Output of a DFT surrogate for known or invented materials:

At the ML-r2SCAN meta-GGA level, SnNF (P2$_1$/c) shows an electronic permittivity by r2SCAN of 4.15. At the ML-r²SCAN+rVV10 level, non-crystalline Te$_{64}$Se$_{22}$Ge$_{14}$ (remark: a learned potential made the glass) shows a Young's modulus of 17.9 GPa.